Neural-network predictions for materials that may not exist (not first-principles results).

At the ML-r2SCAN meta-GGA level, SrSc2SiO6 (C2) shows an isotopically pure average lattice thermal conductivity at room temperature (r2SCAN, BTE) of 3.8 W/(m K).
According to ML-r2SCAN meta-GGA, KN2V (Cmce) has an isotopically pure average lattice thermal conductivity at room temperature (r2SCAN, BTE) of 3.9 W/(m K).
At the ML-r2SCAN meta-GGA level, Li2BaPb2UO9 (P-3c1) (temperature: 300) shows an isotopically pure average lattice thermal conductivity at room temperature (r2SCAN, BTE) of 2.84 W/(m K).
At the ML-r2SCAN meta-GGA level, Ba2BiORb (P4/mmm) (at 300 kelvin) shows a κ_L (isotopically pure) of 1.43 W/(m K).
At the ML-r2SCAN meta-GGA level, CuLaS2 (P3m1) (at 300 kelvin) shows a κ_L (isotopically pure) of 2.53 W/(m K).
According to ML-r2SCAN meta-GGA, BiSc3Se6 (P2_1/m) (at 300 kelvin) has a κ_L (isotopically pure) of 1.01 W/(m K).
At the ML-r2SCAN meta-GGA level, LaN4Y3 (Pmn2_1) shows an isotopically pure average lattice thermal conductivity at room temperature (r2SCAN, BTE) of 16.0 W/(m K).
At the ML-r²SCAN+U level, C7H5N3O6 (P-1) (at 300 kelvin) shows a κ_L (isotopically pure) of 1.70 W/(m K).